LuSbO4 [I41/amd], O vacancy | ML-DD-RSH-CAM (remark: further charges may be stable) | (+/0) charge transition level above the VBM: 3.23 eV
Al3AcO6 [R-3], O vacancy | ML-DD-RSH-CAM (remark: further charges may be stable) | (+/0) charge transition level above the VBM: 5.42 eV
MgO [Fm-3m], interstitial H | ML-DFT-HSE06 (remark: further charges may be stable) | (+/0) charge transition level above the VBM: 4.84 eV
GaAl7N8 [Cm], Si on Ga's site | ML-r2SCAN with HSE06 band edges (remark: further charges may be stable) | (+/0) charge transition level above the VBM: 5.19 eV
LiAsF6 [R-3], F vacancy | ML-DD-RSH-CAM (remark: further charges may be stable) | (+/0) charge transition level above the VBM: 8.21 eV
Ba3H3BrCl2O3 [C222], Cl vacancy | ML-DD-RSH-CAM (remark: further charges may be stable) | (+/0) charge transition level above the VBM: 6.10 eV
C13H11NO [P-1], C vacancy | ML-DD-RSH-CAM (remark: further charges may be stable) | (+/0) charge transition level above the VBM: 0.67 eV
La6Zn2O10(O2) [Cm], La antisite on the O site | ML-DD-RSH-CAM (remark: further charges may be stable) | (+/0) charge transition level above the VBM: 2.85 eV
LaGeScO5 [P3_1], La vacancy | ML-DD-RSH-CAM (remark: further charges may be stable) | (+/0) charge transition level above the VBM: 2.19 eV
Ba2TeH2 [I4/mmm], H vacancy | ML-r2SCAN with HSE06 band edges (remark: further charges may be stable) | (+/0) charge transition level above the VBM: 1.84 eV
InNbO4 [P2/c], W atom occupying a Nb lattice site | ML-r2SCAN with HSE06 band edges (remark: further charges may be stable) | (+/0) charge transition level above the VBM: 3.90 eV
Rb3GaS3 [Pnma], S vacancy | ML-r2SCAN with HSE06 band edges (remark: further charges may be stable) | (+/0) charge transition level above the VBM: 1.66 eV
AgHg2AlS4 [I-42m], Br atom occupying a S lattice site | ML-r2SCAN with HSE06 band edges (remark: further charges may be stable) | (+/0) charge transition level above the VBM: 1.54 eV
rock-salt AlN, Sn atom occupying an Al lattice site | ML-DFT-HSE06 (remark: further charges may be stable) | (+/0) charge transition level above the VBM: 4.46 eV
AuAsO4 [C2/c], Mo atom occupying an As lattice site | ML-DD-RSH-CAM (remark: further charges may be stable) | (+/0) charge transition level above the VBM: 3.12 eV
Ge2(CN2)N2 [Aea2], N self-interstitial | ML-DFT-HSE06 (remark: further charges may be stable) | (+/0) charge transition level above the VBM: 1.68 eV
FrTaTeO6 [Imma], F atom occupying an O lattice site | ML-DFT-HSE06 (remark: further charges may be stable) | (+/0) charge transition level above the VBM: 3.37 eV
C8H10 [P2_1/c], C vacancy | ML-DFT-r2SCAN (remark: further charges may be stable) | (+/0) charge transition level above the VBM: 0.41 eV
Ag2ZnGeSe4 [I-4], interstitial H atom | ML-DFT-HSE06 (remark: further charges may be stable) | (+/0) charge transition level above the VBM: 1.23 eV
ScVO4 [Cmcm], Mo atom occupying a vanadium lattice site | ML-DD-RSH-CAM (remark: further charges may be stable) | (+/0) charge transition level above the VBM: 4.83 eV
ZnIn2O4 [Fd-3m], interstitial H atom | ML-r2SCAN with HSE06 band edges (remark: further charges may be stable) | (+/0) charge transition level above the VBM: 2.92 eV
Ag2SnTeSe2 [Cmc2_1], Sb atom occupying a Sn lattice site | ML-DD-RSH-CAM (remark: further charges may be stable) | (+/0) charge transition level above the VBM: 0.42 eV
Be2Sn2NP3 [C2], vanadium atom occupying a Be lattice site | ML-r2SCAN with HSE06 band edges (remark: further charges may be stable) | (+/0) charge transition level above the VBM: 1.20 eV
C9H5N3 [P21/c], O on N's site | ML-DFT-HSE06 (remark: further charges may be stable) | (+/0) charge transition level above the VBM: 1.21 eV
Y2HfS5 [Pnma], Br atom occupying a S lattice site | ML-r2SCAN with HSE06 band edges (remark: further charges may be stable) | (+/0) charge transition level above the VBM: 2.06 eV
ordered Mg0.5Zn0.5Se [P3m1], Al atom occupying a Mg lattice site | ML-DD-RSH-CAM (remark: further charges may be stable) | (+/0) charge transition level above the VBM: 3.48 eV
SrAl2O4 [P2_1], O self-interstitial | ML-DFT-HSE06 (remark: further charges may be stable) | (+/0) charge transition level above the VBM: 0.57 eV
Ga4TiO8 [C2/m], Ag on Ga's site | ML-r2SCAN with HSE06 band edges (remark: further charges may be stable) | (+/0) charge transition level above the VBM: 1.39 eV
CdTe [P6_3mc], Sb atom occupying a Te lattice site | ML-DD-RSH-CAM (remark: further charges may be stable) | (+/0) charge transition level above the VBM: 0.26 eV
SrTiN2 [R-3m], Ti self-interstitial | ML-r2SCAN with HSE06 band edges (remark: further charges may be stable) | (+/0) charge transition level above the VBM: 1.02 eV
BaHfSi6Hg3O15 [Cmcm], Bi atom occupying an O lattice site | ML-r2SCAN with HSE06 band edges (remark: further charges may be stable) | (+/0) charge transition level above the VBM: 1.14 eV
ordered SiSe1.5S0.5 [Cm], Pd atom occupying a Si lattice site | ML-r2SCAN+rVV10 with HSE06 band edges (remark: further charges may be stable) | (+/0) charge transition level above the VBM: 0.36 eV